A fitted model's guesses for possibly hypothetical materials.

Calculations on Ho24NiIr3O48 [C2/c] with ML-r2SCAN meta-GGA yield a formation enthalpy of -3.3 eV per atom.
With ML-r2SCAN meta-GGA, we obtain for VTi on an amorphous ZrO2 substrate (remark: a learned potential made the glass) a work of separation W_sep without relaxation of 4.5 J/m2.
Calculations on a tetragonal K6SCl4(001) slab [P4/mnc] (from the bulk band edges) with ML-r²SCAN+rVV10 yield an ionization potential of 3.3 eV.
Calculations on a GaSb/AlAs1−xSbx (x = 0.375) heterostructure (substrate: GaSb(001)) with ML-HSE06 with spin–orbit coupling (remark: this method failed a lab check) yield a ΔEc (AlAs0.625Sb0.375 relative to GaSb) of 0.0 eV.